Neural-network predictions for possibly hypothetical materials (not first-principles results).

ML-r²SCAN+rVV10 with HSE06 band edges run on rhombohedral Sb2Te3(0001)/monoclinic In2Si2O7(010) heterojunction finished: valence offset (film less substrate) = 2.4 eV
ML-r2SCAN meta-GGA run on intermetallic La36Zn2GaFe18 [Pm] finished: bulk modulus = 33 GPa